Rough figures, taken from calculations and perturbed at random

HfO2 [Pca21], nearest-neighbor pair of Mg replacing a Hf atom and substitutional Al on the Hf sublattice by approximate HSE06 (remark: the host may rearrange around Al_Hf–Mg_Hf(-1); the host may rearrange around Mg_Hf(0)) => binding energy (attraction positive) for Al_Hf(-1) + Mg_Hf(0) → Al_Hf–Mg_Hf(-1) 1.28 eV